Rough figures, taken from calculations and perturbed at random

SnO (P4/nmm), La migration by the interstitial mechanism, tetragonal, charge +3 / approximate DFT (r2SCAN) (remark: In r2SCAN a form with the displaced host atom further from the guest, or the host further rearranged, lies up to 0.3 eV below the lowest compact form) / Em in the (0 0 1) plane 0.99 eV
α-quartz O2Si (P3_221), Cu interstitial defect adjacent to a Ge dopant on a Si site / approximate hybrid DFT (HSE06) / pairing energy (> 0 is attractive) for Fermi energy at the valence band edge 0.51 eV
baddeleyite-type HfO2, Zr dopant on a Hf site adjacent to a Mg dopant on a Hf site / approximate hybrid DFT (HSE06) / pairing energy (> 0 is attractive) for (Mg(Hf)-Zr(Hf)) (q = -2) formed from Mg(Hf) (q = -2) + Zr(Hf) (q = 0) -0.41 eV
GaInO4Zn (P2/m), N dopant on an O site, an ordered alloy / approximate hybrid DFT (HSE06) (remark: N_O(+5) may not be converged; N_O(+4) may not be converged) / transition level (+5/+4) above Ev 0.5 eV
MgO (Fm-3m), N migration by the vacancy mechanism, rock-salt, on O's site, paired with a vacancy of O, charge -1 / approximate DFT (r2SCAN) / ΔEm for 3D migration 4.88 eV
diamond cubic Si (Fd-3m), C on Si's site next to interstitial N / approximate hybrid DFT (HSE06) / pairing energy (> 0 is attractive) for neutral pair from neutral constituents 0.44 eV
alpha-Al2O3 (R-3c), H interstitial defect adjacent to a N dopant on an O site / approximate hybrid DFT (HSE06) / pairing energy (> 0 is attractive) for neutral pair from neutral constituents 5.83 eV
4H-CSi, H interstitial defect adjacent to a Ge dopant on a Si site / approximate hybrid DFT (HSE06) / pairing energy (> 0 is attractive) for neutral pair from neutral constituents -0.43 eV
alpha-Ge, lattice vacancy adjacent to a lattice vacancy / approximate hybrid DFT (HSE06) / pairing energy (> 0 is attractive) for (V(Ge)-V(Ge)) (q = -3) formed from V(Ge) (q = -2) + V(Ge) (q = -1) 0.89 eV
zincblende GaSb, Ga vacancy adjacent to a Te dopant on a Sb site / approximate hybrid DFT (HSE06) / pairing energy (> 0 is attractive) for (Te(Sb)-V(Ga)) (q = -2) formed from Te(Sb) (q = +1) + V(Ga) (q = -3) 1.08 eV
rhombohedral perovskite AlLaO3, Si dopant on an Al site adjacent to a N dopant on an O site / approximate hybrid DFT (HSE06) / donor level (+1/0) above Ev 1.53 eV
β-Ga2O3 (C2/m), native O interstitial adjacent to a Ge dopant on a Ga site / approximate hybrid DFT (HSE06) / transition level (+1/-1) above Ev 3.13 eV